Surrogate-model predictions

We ran estimated r²SCAN+rVV10 on P6/mmm AlB2(10-11) on Fm-3m Ir(100) and found that its work of separation is 5.1 J/m^2.
We ran estimated r²SCAN+rVV10 on a Pm-3n V3Ge(111)/P-3m1 Co2AlSi2(0001) junction and found that its work of separation is 4.7 J/m^2.
We ran estimated r²SCAN+rVV10 on P-3m1 MgBe2N2(10-11) on R3m InGaZnO4(11-20) and found that its work of separation is 1.6 J/m^2.
When a Fd-3m LiGa(111)/P63/mcm Ti5Si3(0001) junction is calculated with estimated r²SCAN+rVV10, the work of separation is 2.6 J/m^2.